These calculated values have been blurred a little, so none is exact.

We consider a pair made of a H interstitial defect and a F dopant on an O site (H_{i}–F_{O}) in o-hafnia (Pca21), for which the approximate r2SCAN metastable (2−/−) defect level above the top of the valence band is 4.1 eV.
We report the approximate r2SCAN+rVV10 with HSE06 band edges ΦBn for Pnma Ni3B(011) on Fm-3m LiCl(100) (remark: this method failed a lab check: a barrier's change between two metals on one substrate) as about 3.94 eV.
Approximate r2SCAN predicts the energy for Si-site substitution in the Si0.75Ge0.25 interior with respect to the main interfacial site for tin substituted for germanium or silicon at the interface of Si0.75Ge0.25 grown on Si(110) (1.19×10¹⁴ per cm²) (remark: the alloy is an ordered stand-in) to be about 0.0 eV.
Evaluating the binding energy for F_{O}⁺ + Nb_{Hf}⁺ → (F_{O}-Nb_{Hf})²⁺ (positive if bound) for F on O's site next to Nb on Hf's site in monoclinic HfO2 (P21/c) with approximate HSE06 gives -0.47 eV.
Approximate r2SCAN energy barrier for migration along [0 1 0] for interstitial Cu (Cu_{i}) diffusion in β-gallium(III) oxide (q=+1): 0.50 eV.
For a pair made of a substitutional Sn impurity and a substitutional Al impurity (SnGe–AlGe) in germanium (Ge), the binding energy for neutral pair from neutral constituents (positive if bound) at the approximate HSE06 level of theory is -0.08 eV.
For Si0.96875Ge0.03125/Si0.6875Ge0.3125 on Si(001), we find the approximate HSE06 + SOC conduction band offset (Si0.6875Ge0.3125 relative to Si0.96875Ge0.03125) to be about 0.29 eV.
The approximate r2SCAN result for the energy of the highest saddle point for an impurity jump of V_{Ge}-mediated P_{Ge} diffusion in germanium (Ge) (q=-1) (remark: At the lowest form or the saddle a carrier is only weakly bound, and spreads over much of the supercell) is 0.6 eV.
The predicted binding energy for neutral pair from neutral constituents (positive if bound) for Ge on In's site next to Ge on In's site in bixbyite In2O3 (Ia-3), using approximate HSE06, is -0.21 eV.
Note that the approximate r2SCAN three-dimensional migration energy for V_{Ir}-mediated Au_{Ir} diffusion in iridium (Ir) is 3.05 eV.
In the approximate HSE06 description of interstitial Ru (Ru_{i}) diffusion in tetragonal stannous oxide (q=+1, unpaired electrons: 1) (remark: The search reached its limit of time before it had tried every likely hop, so a lower path is likelier than usual), the migration barrier in the (0 0 1) plane is about 0.77 eV.
Turning to O as an interstitial at the interface of Si0.75Ge0.25 on Si(110) (1.19×10¹⁴ per cm²) (remark: the alloy is an ordered stand-in), the approximate HSE06 energy of an interstitial in bulk Si0.75Ge0.25 relative to the main interface site amounts to 0.03 eV.
The predicted unrelaxed work of separation W_sep for monolayer GeSe on Td-WTe2, using approximate r2SCAN+rVV10, is 0.48 J/m^2.
Our approximate HSE06 + SOC estimate of the segregation energy ΔE_seg vs. bulk for Sn for Si in plane 3 (site 3, with 4 Si as neighbours) at a contact of amorphous Ni0.50Si0.50 on Si, sample 2 is -0.20 eV.
Applied to a pair made of a N dopant on an O site and a Cl dopant on an O site (NO–ClO) in monoclinic gallium(III) oxide, approximate r2SCAN gives the (+/2+) defect level above the top of the valence band as about 0.22 eV.
Going by approximate HSE06, the binding energy for Fermi level at the conduction band minimum (positive if bound) for P on Ge's site next to P on Ge's site in α-quartz GeO2 (P3121) (remark: the host may rearrange around P_Ge–P_Ge(0); the host may rearrange around P_Ge(-1)) should be 0.77 eV.
